ML estimates for real and hypothetical materials (not calculations)

formula, space group, case, method, diffusion energy barrier [eV]
Cu2MgLuS4, "Pmn21, orthorhombic", "copper diffusion via vacancies, ion charge: 1, path: the easiest", ML-r2SCAN on a learned potential's paths, 0.73
Fe2AlCrO6, "Pna21, orthorhombic", "oxygen diffusion via vacancies, ion charge: -2, path: the easiest", ML-r2SCAN on a learned potential's paths, 0.96
Sc4Ti9Al3Ge3C3, "Pm, monoclinic", "Ti(i) diffusion, path: the easiest", ML-r2SCAN on a learned potential's paths, 0.78
BeCd3Se4, "C2, monoclinic", "Se(i) diffusion, path: the easiest", ML-r2SCAN on a learned potential's paths, 0.32
C12H10O2S2, P21/c, "O migration by the vacancy mechanism, charge: -2, path: the easiest", ML-r2SCAN on a learned potential's paths, 1.06
InLa3N4, "Cm, monoclinic", "nitrogen diffusion via vacancies, ion charge: -3, path: the easiest", ML-r2SCAN on a learned potential's paths, 1.22
InAlP2, "I-42d, tetragonal", "Al(i) diffusion, ion charge: 3, path: the easiest", ML-r2SCAN on a learned potential's paths, 1.54
MnO2 (manganese(IV) oxide), "Pnma, orthorhombic", "oxygen diffusion via vacancies, ion charge: -2, path: the easiest", ML-r2SCAN+U on a learned potential's paths, 1.38
CaFeGe2O6, "P21/c, monoclinic", "calcium diffusion via vacancies, ion charge: 2, path: the easiest", ML-HSE06 on a learned potential's paths, 1.97
Zn2Ga3Mo6Rh, "Pm-3n, cubic", "Mo(i) diffusion, path: the easiest", ML-r2SCAN on a learned potential's paths, 0.54
Na2Ho2B2TeO10, P21/c, "Na migration by the vacancy mechanism, charge: 1, path: the easiest", ML-r2SCAN on a learned potential's paths, 0.74
CsCa(CO3)2, "C2/c, monoclinic", "O(i) diffusion, path: the easiest", ML-r2SCAN on a learned potential's paths, 0.74
SrTi4O9, "Pmmn, orthorhombic", "strontium diffusion via vacancies, ion charge: 2, path: the easiest", ML-HSE06 on a learned potential's paths, 1.52
ZrGe2 (zirconium digermanide), "Fddd, orthorhombic", "Ge(i) diffusion, path: the easiest", ML-r2SCAN on a learned potential's paths, 0.07
ScAlN2, Pmc21, "N migration by the interstitial mechanism, path: the easiest", ML-r2SCAN on a learned potential's paths, 1.35
BeZnTe2, "Pm, monoclinic", "tellurium diffusion via vacancies, ion charge: -2, path: the easiest", ML-HSE06 on a learned potential's paths, 1.50